Estimates from a network trained on simulations (not first-principles results).

With ML-r2SCAN, we obtain for Cs3YNb6Ag2F3 (Cm) an estimated band gap of 0.00 eV.
Calculations on the Pd-Ag-Au compound PdAg6Au (P-6m2) with ML-r²SCAN+rVV10 yield an estimated band gap of 0.00 eV.
With ML-r²SCAN+rVV10, we obtain for Bi2SnO5 (R-3m) an estimated band gap of 2.11 eV.
With ML-r²SCAN+rVV10, we obtain for RaLaCl5 (radium lanthanum chloride) (C2/c) an estimated band gap of 4.35 eV.